Neural-network predictions for materials that may not exist:

SiGe (62.5% Ge)/GaAsSb (56.25% Sb) interface, strained to GaAs (110) by ML-HSE06 + SOC (remark: this method failed a lab check) → electron barrier from the first layer into the second 0.08 eV
Ge/SiSn (6.25% Sn) interface, strained to Ge (110) by ML-HSE06 + SOC (remark: this method failed a lab check) → electron barrier from the first layer into the second -0.37 eV
In0.125Ga0.875As0.8125P0.1875/AlGaAs (50% Al) interface, strained to InP (110) by ML-HSE06 + SOC (remark: this method failed a lab check) → electron barrier from the first layer into the second 0.49 eV
ZnSe/Al0.4375Ga0.5625As0.6875P0.3125 interface, strained to GaAs (001) by ML-HSE06 + SOC (remark: this method failed a lab check) → electron barrier from the first layer into the second 0.23 eV
Al0.5Ga0.5As/Al0.6875Ga0.3125As0.4375P0.5625 on GaAs(110) by ML-HSE06 + SOC (remark: this method failed a lab check) → electron barrier from the first layer into the second -0.26 eV
ZnTe/AlAs interface, strained to ZnTe (001) by ML-HSE06 + SOC (remark: this method failed a lab check) → electron barrier from the first layer into the second -0.70 eV
GaAsSb (93.75% Sb)/AlGaP (81.25% Al) interface, strained to GaP (001) by ML-HSE06 + SOC (remark: this method failed a lab check) → electron barrier from the first layer into the second -0.04 eV
GaAs0.875P0.125/Al0.9375Ga0.0625N on GaAs(001) by ML-HSE06 + SOC (remark: this method failed a lab check) → electron barrier from the first layer into the second 0.79 eV